Rough figures, taken from calculations and perturbed at random

SiC (space group F-43m), Cl migration by the interstitial mechanism, 3C, charge +1; approximate DFT-r2SCAN; 3D migration barrier 1.99 eV
alpha-Al2O3, (La(Al) + V(O)) complex; approximate DFT-HSE06; binding energy of the complex (isolated defects minus complex) for (La(Al)–V(O))^+1 formed from La(Al)^0 + V(O)^+1 2 eV